{"formula": "Ca3InRhO6", "sg": "R-3c", "xc": "ML-r2SCAN shifted to the HSE06 gap", "ideal solar conversion efficiency of a 0.5 micron thick PV cell without phonon-assisted absorption [%]": 0.1}
{"formula": "LiFrTiF6", "sg": "P312", "xc": "ML-r2SCAN shifted to the HSE06 gap", "ideal solar conversion efficiency of a 0.5 micron thick PV cell without phonon-assisted absorption [%]": 0.0}
{"formula": "KSiSe3", "sg": "P-1", "xc": "ML-r2SCAN+rVV10 shifted to the HSE06 gap", "ideal solar conversion efficiency of a 0.5 micron thick PV cell without phonon-assisted absorption [%]": 7.8}
{"formula": "Ag2Cr3WS8", "sg": "Pmna", "xc": "ML-r2SCAN shifted to the HSE06 gap", "ideal solar conversion efficiency of a 0.5 micron thick PV cell without phonon-assisted absorption [%]": 24.7}